Values estimated by a neural network for materials that may not exist (not calculations)

* Ba6Al2Bi in Immm: ML-r²SCAN estimated E_g 0.00 eV